# ML estimates for possibly hypothetical materials (not first-principles results)

Formula  Space group  Theory  Result
BiB3  P6_3/mmc, hexagonal  ML-r²SCAN  plasma frequency 6.9 eV
Ni2MnTe6  C2/m  ML-r²SCAN+rVV10  plasma frequency 3.0 eV
BaSr3Pt  Cmc2_1, orthorhombic  ML-r²SCAN+rVV10  plasma frequency 1.8 eV
YNi3Pd6Pt3  I-4, tetragonal  ML-r²SCAN  plasma frequency 3.2 eV
BaIn6Se2  P4/mmm, tetragonal  ML-r²SCAN+rVV10  plasma frequency 4.1 eV
Li15In5Bi3Au4Se2  I-42m, tetragonal  ML-r²SCAN  plasma frequency 3.2 eV
CrNi12Cu3  P4/mmm  ML-r²SCAN  plasma frequency 3.9 eV
Mg5Au4Ga  P-1, triclinic  ML-r²SCAN  plasma frequency 6.8 eV
Ag3Zn4Ga4  P-1, triclinic  ML-r²SCAN  plasma frequency 6.9 eV
Y3ScIn6Co8C6  P321  ML-r²SCAN  plasma frequency 2.0 eV
Ba2Th2CdIn3Ir3  Amm2  ML-r²SCAN  plasma frequency 2.7 eV
BaIn2  I4_1/amd, tetragonal  ML-r²SCAN  plasma frequency 2.6 eV
Ba7In10  R-3m  ML-r²SCAN  plasma frequency 1.7 eV
CuAu5Ge6  C2/m  ML-r²SCAN  plasma frequency 6.1 eV
YbMg15Au7  Pm-3m  an ML model of the bands' velocities (r²SCAN, with PBEsol's spin-orbit correction)  plasma energy in r2SCAN 4.4 eV
Sr2Ga2SnGePd2  P321  ML-r²SCAN  plasma frequency 4.0 eV
LaW2SiB  Cmcm, orthorhombic  ML-r²SCAN  plasma frequency 2.6 eV
Sr2AgAu6Zn  C2/m  ML-r²SCAN  plasma frequency 4.3 eV
ScSn3Bi5  P3m1, trigonal  ML-r²SCAN+rVV10  plasma frequency 2.3 eV
Na2Zn3Cu7Si4Ni4  I4/mmm, tetragonal  ML-r²SCAN  plasma frequency 4.8 eV
NaZnBiSb  I4/mmm, tetragonal  ML-r²SCAN  plasma frequency 4.6 eV
V2Pd3Au2  C2/m, monoclinic  ML-r²SCAN  plasma frequency 2.5 eV
SrMg2Sn6  Immm, orthorhombic  ML-r²SCAN  plasma frequency 4.3 eV
Mg16BaAl12  R3m, rhombohedral  ML-r²SCAN  plasma frequency 3.6 eV